Estimated by a model fitted to DFT

* monoclinic HfO2 in P21/c, nearest-neighbor pair of Ni at a Hf site and Li substituting for Hf: ML-estimated HSE06 (remark: shallow levels aren't counted) ε(-1/-2) referenced to the valence band edge 1.7 eV
* β-Ga2O3 in C2/m, complex of a Sc_Ga substitution and a zirconium atom occupying a gallium site: surrogate HSE06 binding energy (positive if they attract) (between neutral defects) 0.08 eV
* alpha-Al2O3 in R-3c, complex of Hf at a site normally held by Al and Sr at a site normally held by Al at nearest-neighbour separation: ML-predicted HSE06 binding energy (positive if they attract) (Hf_Al(+1) + Sr_Al(+1) → Hf_Al–Sr_Al(+2)) 0.18 eV
* 3C-SiC in F-43m, Ge replacing a Si atom next to an extra, interstitial Be atom: surrogate HSE06 pair binding energy for a Fermi level at mid-gap 0.13 eV
* Si in Fd-3m, Cd(i), q = +2, diamond-cubic: estimated HSE06 hopping barrier for long-range diffusion 0.59 eV
* α-quartz SiO2 in P3221, Ge on Si's site next to interstitial vanadium (V, which isn't a vacancy): ML-predicted HSE06 pairing energy (neutral defects, positive if bound) 1.18 eV
* hexagonal GaN, Hf atom occupying a Ga site paired with Sr on the Ga site: ML-estimated HSE06 (remark: shallow levels aren't counted) position of the +1/0 level above the VBM 0.32 eV
* monoclinic ZrO2 in P21/c, complex of the La-on-Zr substitution and a single Zr vacancy at nearest-neighbour separation: ML-predicted HSE06 (remark: shallow levels aren't counted) ε(0/-1) above the valence band maximum 1.17 eV